We used a machine-learned model to estimate what the named method would give for every value below; these are not calculations or measurements. Some random noise has been added.

In ML-predicted r²SCAN, the segregation energy (best interface site versus semiconductor bulk, negative values favour pile-up) associated with interstitial S at the Si(110) face beneath a layer of Mo₃Si (A15) (remark: an idealized interface) is about -2.48 eV.
For the interface segregation energy for the HfIr₃/Si(111) heterointerface hosting one Be atom in place of a host Si atom (remark: an idealized interface), the ML-predicted r²SCAN value is -2.20 eV.
Within ML-predicted HSE, the binding energy (positive if they attract) (between neutral defects) for lithium on the zinc site complexed with sodium on the zinc site in wurtzite zinc(II) oxide (P6₃mc) comes to 0.66 eV.
The ML-predicted HSE prediction for the association energy for neutral defects (positive if bound) of a vacancy on the Ga sublattice paired with a Fe atom occupying a Ga lattice site in 3C-GaP is 0.66 eV.
Going by ML-predicted r²SCAN, the interfacial segregation energy for Mn at an interstitial site at the junction of a-SnO₂ and Si(001) (remark: an idealized interface; a learned potential made the glass) should be -0.6 eV.
Modelling interstitial F paired with a Cl atom occupying an O lattice site in θ-Al2O3 (#12) with ML-predicted HSE, one finds that the binding energy of the complex for neutral defects (positive = bound) is 3.7 eV.
The ML-predicted r²SCAN value of the interfacial segregation energy for a-Y₀.₈Al₀.₂O₁.₅ on Si(001) with the B_i defect at the interface (remark: an idealized interface; a learned potential made the glass) is -2.42 eV.
For the C–Sc complex (C_O–Sc_i) in ZrSiO4 (I41/amd, #141), the binding energy Eb (positive = bound) for neutral defects expected from ML-predicted HSE is about 5.9 eV.
Here the relaxed film-substrate work of separation for a layer of Ag(111) on a substrate of HfO₂(001) (baddeleyite structure) with 3.2 Ti atoms per square nanometre sandwiched between them (remark: this method failed a lab check: a work of adhesion's change between two substrates) is given by ML-predicted r2SCAN+rVV10 as 1.23 J m⁻².
The ML-predicted HSE binding energy (positive if they attract) (between neutral defects) for the Cr_i–Na_i complex in wurtzite ZnO (No. 186) is 1.05 eV.
Density functional theory with ML-predicted r²SCAN puts the dopant segregation energy (best interface site relative to the semiconductor interior, negative if the interface is preferred) for Hf at an interstitial site at the interface that Si(110) forms with Ir₂Si (remark: an idealized interface) at -3.3 eV.
Result for Ta on Ge's site next to interstitial Sc in zinc-blende SiGe (F-43m, an ordered alloy), ML-predicted HSE level, binding energy E_b (neutral defects, positive = bound): 1.50 eV.
For the E_bind for neutral defects (isolated defects minus complex) for a pair made of an O substitutional on S and a Sb substitutional on Mo (OS–SbMo) in 2H-moly disulfide, the ML-predicted HSE value is about 0.4 eV.
Next is O on Si's site next to P on Ge's site in zinc-blende SiGe (F-43m, an ordered alloy), where ML-predicted HSE puts the Eb (neutral pair from neutral constituents, > 0 is attractive) at about 1.69 eV.
Checked the ML-predicted r²SCAN interfacial segregation energy (energy at the preferred interface site, taking the semiconductor interior as zero) for Sc at an interstitial site placed at the Gd-on-Si(001) interface (remark: an idealized interface) and got about -1.33 eV.
The ML-predicted HSE prediction for the binding energy (positive if they attract) (between neutral defects) of the arsenic–gold complex (As_Zn–Au_i) in Ga1 In1 O4 Zn1 (P2/m, ordered alloy structure) is 1.31 eV.
